A fitted model's guesses for possibly hypothetical materials (not calculations).

We ran ML-r2SCAN+rVV10 on Ge2IrNiPr2 (space group R3m) and found that its total solar absorptance of an opaque surface is 45.5 %.
When Y6BiP2Te3 (space group C2/m) is calculated with ML-r2SCAN+rVV10, the total solar absorptance of an opaque surface is 62.5 %.
When Cu5Ir3 (space group Cmmm) is calculated with ML-r2SCAN, the total solar absorptance of an opaque surface is 28.7 %.
When Ba2Ge3Pd6Sr4 (space group Pmmn) is calculated with ML-r2SCAN, the total solar absorptance of an opaque surface is 51.0 %.
We ran ML-r2SCAN on C2Nb2V (space group R3m) and found that its total solar absorptance of an opaque surface is 42.4 %.
We ran ML-r2SCAN on CoIrRh2 (space group P4/mmm) and found that its total solar absorptance of an opaque surface is 21.2 %.
We ran ML-r2SCAN on BiLi7Mg4 (space group Imma) and found that its total solar absorptance of an opaque surface is 33.6 %.
When Al6Cu10RhY7 (space group Fmm2) is calculated with ML-r2SCAN, the total solar absorptance of an opaque surface is 39.3 %.
When BaCaIn4La2 (space group R-3m) is calculated with ML-r2SCAN, the total solar absorptance of an opaque surface is 37.7 %.
When AlCuFePt (space group Pmmm) is calculated with ML-r2SCAN, the total solar absorptance of an opaque surface is 37.3 %.
We ran ML-r2SCAN+rVV10 on Cd4Sb3 (space group I-43d) and found that its total solar absorptance of an opaque surface is 47.9 %.
We ran ML-r2SCAN on AlAu3N2 (space group P6/mmm) and found that its total solar absorptance of an opaque surface is 57.6 %.
We ran ML-r2SCAN+rVV10 on BaHf4S5 (space group R3m) and found that its total solar absorptance of an opaque surface is 51.9 %.
When Al3As3Ni5Pt10 (space group P312) is calculated with ML-r2SCAN, the total solar absorptance of an opaque surface is 40.2 %.
We ran ML-r2SCAN on Mg4Pd5Sc (space group P4/mmm) and found that its total solar absorptance of an opaque surface is 29.0 %.
We ran ML-r2SCAN on AuCo3 (space group P4/mmm) and found that its total solar absorptance of an opaque surface is 28.6 %.
When LaPRh2 (space group Cmcm) is calculated with ML-r2SCAN, the total solar absorptance of an opaque surface is 47.2 %.
When Hf5LaNaSTe12 (space group Cmcm) is calculated with ML-r2SCAN+rVV10, the total solar absorptance of an opaque surface is 63.0 %.
When MgPtCuAu (space group Pmmm) is calculated with ML-r2SCAN, the total solar absorptance of an opaque surface is 32.7 %.
When As4Y (space group Imma) is calculated with ML-r2SCAN, the total solar absorptance of an opaque surface is 47.6 %.
When Ba2Ga6MnRh (space group R-3m) is calculated with ML-r2SCAN, the total solar absorptance of an opaque surface is 44.5 %.
We ran ML-r2SCAN on Cu9Pd2Sr3 (space group Immm) and found that its total solar absorptance of an opaque surface is 37.4 %.
We ran ML-r2SCAN on MgIrGa (space group Pnma) and found that its total solar absorptance of an opaque surface is 38.8 %.
We ran ML-r2SCAN on BeInRh2 (space group P4/mmm) and found that its total solar absorptance of an opaque surface is 43.2 %.
We ran ML-r2SCAN on CoAu6Zn (space group C2/m) and found that its total solar absorptance of an opaque surface is 29.0 %.
We ran ML-r2SCAN on Ge4La3Ni4 (space group I-43m) and found that its total solar absorptance of an opaque surface is 48.4 %.
When CoMo9P5O6 (space group Fmm2) is calculated with ML-r2SCAN, the total solar absorptance of an opaque surface is 53.0 %.
We ran ML-r2SCAN on BeCo5FeTi (space group P4/mmm) and found that its total solar absorptance of an opaque surface is 38.6 %.
We ran ML-r2SCAN on Ge6La3NiTe2 (space group Immm) and found that its total solar absorptance of an opaque surface is 47.6 %.
When Bi5Sr (space group I4/mmm) is calculated with ML-r2SCAN, the total solar absorptance of an opaque surface is 26.1 %.
We ran ML-r2SCAN on NbPt6Ga (space group P4/mmm) and found that its total solar absorptance of an opaque surface is 40.3 %.
We ran ML-r2SCAN on As3Zn3Zr (space group Pm-3n) and found that its total solar absorptance of an opaque surface is 53.8 %.